Output of a DFT surrogate for possibly hypothetical materials:

When a silver vacancy (V_Ag) in Zn6In6Si2Ag4Se21 (space group Imm2, #44) is calculated with ML-DFT-HSE06 (remark: further charges may be stable), the E(0/1-) - E_VBM is 0.14 eV.
We ran ML-DD-RSH-CAM on a zinc-on-selenium antisite defect (Zn_Se) in BeZn3Se4 (space group I-42m, #121) (remark: further charges may be stable) and found that its E(0/1-) - E_VBM is 2.80 eV.
We ran ML-DFT-HSE06 on As vacancy in Ca6Al3InAs8 (space group C2) (remark: further charges may be stable) and found that its E(0/1-) - E_VBM is 1.30 eV.
When substitutional magnesium on the aluminum site (Mg_Al) in zinc-blende AlN is calculated with ML-DFT-r2SCAN (remark: further charges may be stable), the E(0/1-) - E_VBM is 1.09 eV.